Machine-learning estimates (not first-principles results)

[ML-r²SCAN+U] monoclinic CrBiO4F [#12]: electron effective mass = 2.6 m_e
[ML-r²SCAN+rVV10] orthorhombic BiCa2BaNa3Sb2 [#38]: electron effective mass = 0.4 m_e
[ML-r²SCAN+rVV10] triclinic PdZn3Rb18Cl26 [#1]: electron effective mass = 31 m_e
[ML-r²SCAN, without spin-orbit coupling, over all directions] CsRbBa2Tc2F22 [Ibam]: electron effective mass = 23 m_e